Compound & Symmetry & System & Functional & Remark & Result \\
\hline
YBSe$_3$ & P$\bar{4}$ & - & ML-DD-RSH-CAM with spin-orbit coupling & - & predicted bandgap 2.3 eV \\
fcc copper & - & dilute Hf solute & ML-DFT-r2SCAN & - & enthalpy of dissolution of the solute from its elemental form 0.6 eV \\
Pd$_3$Nb$_3$USrO$_{16}$ & P2 & - & ML-DFT-r2SCAN & - & average lattice thermal conductivity κ$_L$ at 300 K without isotope scattering (Boltzmann transport equation, r2SCAN) 2.9 W/m-K \\
ML TiS$_3$ on an Ir(100) electrode & - & - & ML-r2SCAN+rVV10 & - & ideal work of separation (unrelaxed) 3.1 J/m^2 \\
CdCu$_2$GeTe$_2$Se$_2$ & Fmm2 & N incorporated on the Ge sublattice ($\mathrm{N_{Ge}}$) & ML-r2SCAN+rVV10 with HSE06 band edges & further charges may be stable & (0/-) CTL above the VBM 0.3 eV \\
calcium monophosphide & P$\bar{6}$2m & - & ML-DFT-r2SCAN & - & r2SCAN-calculated ε$_{inf}$ 7.2 \\
Bi$_2$FeSc$_8$ & C2/m & - & ML-DFT-r2SCAN & - & electron-phonon resistivity at 300 K 189 μΩ-cm \\
HfW2 on InAlAs2(001) & - & - & ML-r2SCAN with HSE06 band edges & this method failed a lab check & E$_c$ − E$_F$ at the interface 0.5 eV \\
MnFr$_3$H$_5$ & I4/mcm & - & ML-DFT-r2SCAN & - & m$_e$* 1.4 m₀ \\
amorphous Sn31In30Zr25Ga14 oxide & - & - & ML-DFT-r2SCAN & a learned potential made the glass & static relative permittivity ε$_r$ 16 \\
SrMgGe2O6 & C2/c & - & ML-r2SCAN+U and HSE06 & - & static dielectric constant ε$_0$ 9 \\
NiScC & P4$_2$/mmc & - & ML-DFT-r2SCAN & - & compression modulus 162 GPa \\
Yb–3C-SiC(001) interface & - & - & ML-r2SCAN with HSE06 band edges & this method failed a lab check & E$_c$ − E$_F$ at the interface 0.4 eV \\
ScYH$_2$O$_2$ & I$\bar{4}$2d & - & ML-DFT-r2SCAN & - & direction-averaged coefficient of linear thermal expansion (CLTE) at 300 K 10 ppm/K \\
Ni15PdGe4 & P4/mmm & - & ML-DFT-r2SCAN & - & ħω_p 2.3 eV \\
antifluorite Rh$_2$P(110)/monoclinic As$_2$Se$_3$(010) stack & - & - & ML-r2SCAN+rVV10 with HSE06 band edges & this method failed a lab check & E$_c$ − E$_F$ at the interface 1.2 eV \\